{"compound": "ZnPtTeO6", "space_group": "P42nm, No. 102", "method": "ML-r2SCAN", "distance to the next valence band [eV]": 0.002}
{"compound": "NaHf2(PO4)3", "space_group": "R-3c, No. 167", "method": "ML-r2SCAN", "distance to the next valence band [eV]": 0.031}
{"compound": "RaPdCl6", "space_group": "C2/c, No. 15", "method": "ML-r2SCAN+rVV10", "distance to the next valence band [eV]": 0.003}
{"compound": "Na4Ga4Ge2Bi2S15", "space_group": "R-3m", "method": "ML-r2SCAN", "distance to the next valence band [eV]": 0.019}